Estimated by a model fitted to DFT

With ML-r2SCAN+rVV10, we obtain for Pm-3m YB6(111) on Pnnm FeP2(001) (remark: this method failed a lab check: work of separation) an ideal work of separation (W_sep) of 2.4 J/m2.